Estimated by a model fitted to DFT

Compound  Symmetry  System  Theory  Result
4H-SiC  P63mc  Bi on C's site next to interstitial Na  ML-predicted DFT-HSE06  association energy (E_F = E_v + E_g/2, isolated defects minus complex) -0.07 eV
zinc-blende indium(III) phosphide  F-43m, No. 216  Hf_{In}–Be_{In}  estimated DFT-HSE06  association energy (E_F = E_v + E_g/2, isolated defects minus complex) 0.29 eV
wurtzite gallium(III) nitride  -  K_{i}–Mn_{Ga}  ML-predicted DFT-HSE06  association energy (E_F = E_v + E_g/2, isolated defects minus complex) 0.71 eV
zinc-blende gallium(III) phosphide  F-43m, No. 216  Te_{P}–Te_{P}  estimated DFT-HSE06  association energy (neutral defects, isolated defects minus complex) -0.41 eV
rutile SnO2  P42/mnm  Cu on Sn's site next to Cu on Sn's site  ML-estimated DFT-HSE06  association energy (neutral defects, isolated defects minus complex) 1.45 eV
molybdenite (molybdenum disulphide)  P63/mmc, No. 194  v_{Mo}–Br_{S}  estimated DFT-HSE06  association energy (p-type limit, E_F = E_v, isolated defects minus complex) 0.97 eV
HZO  Pc, No. 7  Ti_{Zr}–Mg_{Hf}, ordered alloy structure  surrogate DFT-HSE06  association energy (E_F = E_v + E_g/2, isolated defects minus complex) 0.2 eV
2H-WS2  P63/mmc  vacancy of S next to interstitial Be  ML-predicted DFT-HSE06  association energy ((v_{S}–Be_{i})^{-1} from v_{S}^{-1} + Be_{i}^{0}, isolated defects minus complex) 1.78 eV
bixbyite scandia  -  Ta_{Sc}–F_{O}  ML-estimated DFT-HSE06  association energy (neutral defects, isolated defects minus complex) 0.49 eV
zinc-blende boron nitride  -  Mn_{i}–Be_{i}  ML-DFT-HSE06  association energy ((Be_{i}–Mn_{i})^{+1} from Be_{i}^{+1} + Mn_{i}^{0}, isolated defects minus complex) 2.12 eV
zinc-blende GaSb  F-43m  Si on Sb's site next to interstitial Cu  ML-DFT-HSE06  association energy ((Si_{Sb}–Cu_{i})^{0} from Si_{Sb}^{-1} + Cu_{i}^{+1}, isolated defects minus complex) 0.39 eV
wurtzite zinc(II) oxide  P63mc, No. 186  C_{i}–v_{Zn}  estimated DFT-HSE06  association energy ((v_{Zn}–C_{i})^{+2} from v_{Zn}^{0} + C_{i}^{+2}, isolated defects minus complex) 3.76 eV